crystal	symmetry	theory	remark	result
InAs1−xSbx (x = 0.0625)/In0.125Al0.875As0.1875Sb0.8125 heterojunction, (001) orientation, at the in-plane lattice constant of InAs	-	ML-HSE06 + spin-orbit coupling	this method failed a lab check	hole barrier from the first layer into the second -0.1 eV
Y3Sc5	P4/mmm	ML-DFT (r2SCAN)	-	resistivity at 300 K 86 μΩ cm